Surrogate-model predictions

Crystal, Method, Remark, Work of separation [J/m²]
TbTe(100) [Fm-3m] on top of ZnGa2Te4(100) [I-4], ML-r²SCAN+rVV10, this method failed a lab check: work of separation, 0.67
AlSb(100) [F-43m] on top of OsSb2(010) [Pnnm], ML-r²SCAN+rVV10, -, 1.5
CaAg(010) [Cmcm] on top of AlN(10-10) [P63mc], ML-r²SCAN+rVV10, this method failed a lab check: work of separation, 1.66
PaAs(100) [Fm-3m] on top of MgSb2O6(100) [P42/mnm], ML-r²SCAN+rVV10, this method failed a lab check: work of separation, 4.09